crystal & space group & case & method & result \\
\hline
WHfN2 & #62 & (011) face & ML-r2SCAN meta-GGA & E_vac − EF 3.19 eV \\
non-crystalline Al0.52Si0.3Y0.18O1.65 & - & - & an ML model of a learned potential & dens. 3.15 g/cm3 \\